Predictions of a model fitted to DFT (not simulated directly).

Ti3Au on Si(001) was studied in ML-r²SCAN with HSE06 band edges (remark: this method failed a lab check), where its electron Schottky barrier equals 0.29 eV. YNi on Si(001), with segregated Bi was studied in ML-r²SCAN with HSE06 band edges (remark: this method failed a lab check), where its electron Schottky barrier equals 0.27 eV.